Machine-learning estimates, not calculations

With estimated HSE06, we obtain for a Nb_Hf substitution paired with a Be interstitial in monoclinic HfO2 (space group P21/c) (remark: shallow levels aren't counted) a +1/-1 charge-state transition energy above the VBM of 4.71 eV.